Se0.51Ge0.27As0.22 glass was studied in an ML model of a learned potential, where its density (d) equals 4.31 g/cm^3.